Q: What does ML-RPBE give for the (010) surface of MoAlSb (space group Fdd2)?
A: The C adsorption energy (RPBE) is 2.02 eV.

Task: estimate the ML-RPBE result for the OsHf2Si2 (1 1 0) surface (space group C2/m, monoclinic).
Answer: H adsorption energy (RPBE) -0.79 eV

Task: estimate the ML-r2SCAN result for Hf3Mn on amorphous Al2O3 (remark: a learned potential made the glass; this method failed a lab check).
Answer: effective work function 3.64 eV

Q: What does ML-r2SCAN+U give for IrInFe2O6 (space group Ibca, orthorhombic)?
A: The estimated band gap Eg is 0.91 eV.

Task: estimate the ML-r2SCAN result for the Hf6C (01-12) surface (space group P-3m1, trigonal).
Answer: surface energy γ 2.01 J/m²

Task: estimate the ML-HSE06 result for Tc4Ge7 (space group P-4c2).
Answer: estimated band gap Eg 1.09 eV

Q: What does ML-r2SCAN give for the RuMn3Ho4Si4 (2 0 1) surface (space group Pm, monoclinic)?
A: The vacuum work function is 3.59 eV.

Q: What does ML-r2SCAN+D3 give for amorphous Se27Sb33S40 (remark: a learned potential made the glass)?
A: The estimated bandgap energy with band tails omitted is 1.45 eV.